# Learned estimates of DFT results for materials that may not exist (not simulated directly)

Calculations on interstitial Nb in Sr3CuNb2O9 in C2/m (in the growth that favours it most) with ML-r²SCAN with HSE06 band edges (remark: further charges may be stable) yield a formation energy for EF in the middle of the band gap of 2.26 eV. With ML-r²SCAN+rVV10 with HSE06 band edges, we obtain for a vacancy on the lithium sublattice in monoclinic LiHgZn₃InS₆ in No. 5 (at the allowed chemical potentials that minimize its formation energy) (remark: further charges may be stable) a formation energy for EF in the middle of the band gap of 0.55 eV. With ML-r²SCAN with HSE06 band edges, we obtain for hydrogen in an interstitial position in rhombohedral scandium borate in No. 167 (at the allowed chemical potentials that minimize its formation energy) (remark: further charges may be stable) a formation energy for EF in the middle of the band gap of 1.38 eV. With ML-r²SCAN with HSE06 band edges, we obtain for the sulfur self-interstitial in monoclinic Mg₆SeS₅ in No. 12 (at the allowed chemical potentials that minimize its formation energy) (remark: further charges may be stable) a formation energy for EF in the middle of the band gap of 2.43 eV. Calculations on the lutetium self-interstitial in monoclinic Lu₂MoO₆ in No. 13 (at the allowed chemical potentials that minimize its formation energy) with ML-r²SCAN with HSE06 band edges (remark: further charges may be stable) yield a formation energy for EF in the middle of the band gap of 1.56 eV. Calculations on a samarium-on-gallium substitution in monoclinic calcium gallate (at the allowed chemical potentials that minimize its formation energy) with ML-r²SCAN with HSE06 band edges (remark: further charges may be stable) yield a formation energy for EF in the middle of the band gap of 1.47 eV. Calculations on a vacancy on the sulfur sublattice in rhombohedral bismuth sulfide in No. 167 (at the allowed chemical potentials that minimize its formation energy) with ML-r²SCAN with HSE06 band edges (remark: further charges may be stable) yield a formation energy for EF in the middle of the band gap of 0.26 eV. With ML-r²SCAN with HSE06 band edges, we obtain for interstitial Ga in Ga2Si2O7 in P21/c (in the growth that favours it most) (remark: further charges may be stable) a formation energy for EF in the middle of the band gap of 1.61 eV. With ML-r²SCAN with HSE06 band edges, we obtain for a bromine-on-sulfur substitution in tetragonal copper zinc germanium sulfide in No. 82 (at the allowed chemical potentials that minimize its formation energy) (remark: further charges may be stable) a formation energy for EF in the middle of the band gap of 1.35 eV. Calculations on a gallium-on-selenium substitution in tetragonal lithium aluminum selenide in No. 115 with an ML model of the study of a defect (r²SCAN+rVV10, against HSE06's band edges) (remark: further charges may be stable) yield a formation energy of the defect with the Fermi level at mid-gap, under growth conditions that favour it of 2.85 eV. With ML-r²SCAN with HSE06 band edges, we obtain for the phosphorus self-interstitial in triclinic Al₁₅In₃Ga₂Sb₈P₁₂ in No. 2 (at the allowed chemical potentials that minimize its formation energy) (remark: further charges may be stable) a formation energy for EF in the middle of the band gap of 2.64 eV. With ML-r²SCAN with HSE06 band edges, we obtain for a zirconium-on-lanthanum substitution in monoclinic lanthanum calcium oxyborate in No. 8 (at the allowed chemical potentials that minimize its formation energy) (remark: further charges may be stable) a formation energy for EF in the middle of the band gap of 0.02 eV. Calculations on an arsenic-on-germanium substitution in tetragonal AGGS in No. 82 (at the allowed chemical potentials that minimize its formation energy) with ML-r²SCAN with HSE06 band edges (remark: further charges may be stable) yield a formation energy for EF in the middle of the band gap of 1.01 eV. Calculations on O vacancy in CdZnO2 in P-4m2 (in the growth that favours it most) with ML-r²SCAN+rVV10 with HSE06 band edges (remark: further charges may be stable) yield a formation energy for EF in the middle of the band gap of -0.42 eV. Calculations on a vanadium-on-silicon substitution in olivine-type Mg₂SiSe₄ (at the allowed chemical potentials that minimize its formation energy) with ML-r²SCAN with HSE06 band edges (remark: further charges may be stable) yield a formation energy for EF in the middle of the band gap of 0.65 eV. With an ML model of the study of a defect (r²SCAN, against HSE06's band edges), we obtain for hydrogen in an interstitial position in orthorhombic tin monoxide in No. 19 (remark: further charges may be stable) a formation energy of the defect with the Fermi level at mid-gap, under growth conditions that favour it of 1.41 eV. Calculations on Pd on Ga's site in Ga15BiAs10S12 in P2 (in the growth that favours it most) with ML-r²SCAN with HSE06 band edges (remark: further charges may be stable) yield a formation energy for EF in the middle of the band gap of 1.96 eV. With ML-r²SCAN with HSE06 band edges, we obtain for interstitial H in AgSnPS in R3m (in the growth that favours it most) (remark: further charges may be stable) a formation energy for EF in the middle of the band gap of 1.02 eV. Calculations on the arsenic self-interstitial in triclinic arsenic in No. 2 (at the allowed chemical potentials that minimize its formation energy) with ML-r²SCAN+rVV10 with HSE06 band edges (remark: further charges may be stable) yield a formation energy for EF in the middle of the band gap of 1.42 eV. With ML-r²SCAN with HSE06 band edges, we obtain for a bromine-on-sulfur antisite defect in tetragonal bismuth sulfobromide in No. 129 (at the allowed chemical potentials that minimize its formation energy) (remark: further charges may be stable) a formation energy for EF in the middle of the band gap of -0.25 eV. Calculations on an iridium-on-copper substitution in tetragonal CsCuSnS₃ in No. 124 with an ML model of the study of a defect (r²SCAN, against HSE06's band edges) (remark: further charges may be stable) yield a formation energy of the defect with the Fermi level at mid-gap, under growth conditions that favour it of 2.40 eV. With ML-r²SCAN with HSE06 band edges, we obtain for a magnesium-on-aluminum substitution in tetragonal copper aluminum disulfide in No. 122 (at the allowed chemical potentials that minimize its formation energy) (remark: further charges may be stable) a formation energy for EF in the middle of the band gap of -0.24 eV. Calculations on N on O's site in Sr4O(SeO3)Se2 in Pm (in the growth that favours it most) with ML-r²SCAN with HSE06 band edges (remark: further charges may be stable) yield a formation energy for EF in the middle of the band gap of 2.46 eV. With ML-r²SCAN with HSE06 band edges, we obtain for the oxygen self-interstitial in triclinic Sb₇V₃O₁₈ in No. 1 (at the allowed chemical potentials that minimize its formation energy) (remark: further charges may be stable) a formation energy for EF in the middle of the band gap of 1.17 eV. With ML-r²SCAN with HSE06 band edges, we obtain for a germanium-on-phosphorus substitution in tetragonal Li₈P₂Te in No. 109 (at the allowed chemical potentials that minimize its formation energy) (remark: further charges may be stable) a formation energy for EF in the middle of the band gap of 0.76 eV. With ML-r²SCAN with HSE06 band edges, we obtain for a vacancy on the oxygen sublattice in rhombohedral La₆WO₁₂ in No. 148 (at the allowed chemical potentials that minimize its formation energy) (remark: further charges may be stable) a formation energy for EF in the middle of the band gap of -0.63 eV. Calculations on interstitial N in BaTa2O6 in Pbcn with an ML model of the study of a defect (r²SCAN, against HSE06's band edges) (remark: further charges may be stable) yield a formation energy of the defect with the Fermi level at mid-gap, under growth conditions that favour it of 4.62 eV. Calculations on a magnesium-on-erbium substitution in monoclinic ErMoO₄Cl in No. 12 (at the allowed chemical potentials that minimize its formation energy) with ML-r²SCAN with HSE06 band edges (remark: further charges may be stable) yield a formation energy for EF in the middle of the band gap of 1.40 eV. With ML-r²SCAN+rVV10 with HSE06 band edges, we obtain for a manganese-on-molybdenum substitution in trigonal Mo₂Se₃S in No. 156 (at the allowed chemical potentials that minimize its formation energy) (remark: further charges may be stable) a formation energy for EF in the middle of the band gap of 1.50 eV. With ML-r²SCAN+rVV10 with HSE06 band edges, we obtain for a germanium-on-antimony substitution in hexagonal rubidium antimonide in No. 194 (at the allowed chemical potentials that minimize its formation energy) (remark: further charges may be stable) a formation energy for EF in the middle of the band gap of 0.76 eV. With ML-r²SCAN+rVV10 with HSE06 band edges, we obtain for La on Hg's site in HgS in F-43m (in the growth that favours it most) (remark: further charges may be stable) a formation energy for EF in the middle of the band gap of 0.64 eV. With ML-r²SCAN+rVV10 with HSE06 band edges, we obtain for gallium in an interstitial position in monoclinic Sb₂AsS₂ in No. 12 (at the allowed chemical potentials that minimize its formation energy) (remark: further charges may be stable) a formation energy for EF in the middle of the band gap of 1.96 eV.